Estimated by a model fitted to DFT

With ML-r2SCAN+rVV10, we obtain for hexagonal Hf3Al3C5 (0001) on rhombohedral LiCoO2 (10-14) (remark: this method failed a lab check: work of separation) a work of separation of 3.29 J/m².
With ML-r2SCAN+rVV10, we obtain for tetragonal NbAs (101) on tetragonal CuInTe2 (103) (remark: this method failed a lab check: work of separation) a work of separation of 1.77 J/m².
Calculations on Re (0001) on top of SrO-terminated SrTiO3 (001) (cubic perovskite structure) with ML-r2SCAN+rVV10 (remark: this method failed a lab check: a work of adhesion's change between two substrates) yield a work of separation of 0.82 J/m².
With ML-r2SCAN+rVV10, we obtain for tetragonal Pd4S (001) on tetragonal MgSb2O6 (001) (remark: this method failed a lab check: work of separation) a work of separation of 2.04 J/m².
Calculations on hexagonal La (0001) on rhombohedral Ca2PI (0001) with ML-r2SCAN+rVV10 (remark: this method failed a lab check: work of separation) yield a work of separation of 0.54 J/m².
With ML-r2SCAN+rVV10, we obtain for monoclinic Pt3Si (11-1) on trigonal GeO2 (10-10) (remark: this method failed a lab check: work of separation) a work of separation of 2.71 J/m².
Calculations on TaN (10-10) (P-62m) on tetragonal CoGa3 (111) with ML-r2SCAN+rVV10 yield a work of separation of 2.93 J/m².
Calculations on cubic Mo (100) on tetragonal AgYTe2 (100) with ML-r2SCAN+rVV10 (remark: this method failed a lab check: work of separation) yield a work of separation of 2.18 J/m².